# Output of a DFT surrogate (not first-principles results)

At the ML-r2SCAN level, Sr2YPaN4 (space group P2/m, no. 10) (remark: without LO-TO splitting) shows a top optical phonon of 590 cm⁻¹. At the ML-r2SCAN+rVV10 level, Sr2Lu3CdBi2Au5 (space group P3m1, no. 156) (remark: without LO-TO splitting) shows a top optical phonon of 144 cm⁻¹.